README: all listed values are machine-learned estimates of what the stated method would give and should not be cited as calculations or measurements. Some random noise has been added.

When the nearest-neighbour configuration of the Nb_i defect and N at an interstitial site in Si is treated with surrogate HSE06, the pair dissociation energy (energy needed to split the neutral pair into isolated neutral defects) is about 1.8 eV.
With exchange and correlation described by surrogate HSE06, the pair stabilization energy (energy saved by combining two neutral defects into a neutral complex) for quartz-type GeO2 with a single F atom replacing O sitting right next to the Sb_O substitutional defect is about 2.4 eV.
The surrogate r2SCAN data give the bulk-to-interface segregation energy for the ZrB12 (relaxed from COD 8100741)/Si(110) interface with a substitutional Sn atom (remark: an idealized interface) as about 0.2 eV.
We consider P on a host lattice site at the interface of PdGe (MnP type) on Si(111) (remark: an idealized interface), for which the surrogate r2SCAN interfacial segregation energy is about -0.8 eV.
In this work, the neutral-pair binding energy (positive when the pair is more stable than its separate neutral parts) for Te substituting for O and one Mo atom in an interstitial position in adjacent positions in the θ-Al2O3 lattice at the surrogate HSE06 level is -0.4 eV.
Method: surrogate r2SCAN; property: minimum segregation energy (interface minus semiconductor interior, at the most favourable site); structure: interstitial vanadium at the plane of contact between LaGe (relaxed from COD 7222537) and Si(110) (remark: an idealized interface); value: -2.54 eV.
Surrogate HSE06 neutral binding energy (referenced to the two isolated neutral defects, positive if pairing is favoured) for the Ag_i defect in the first coordination shell of a single O interstitial in Ge (Fd-3m): 0.6 eV.
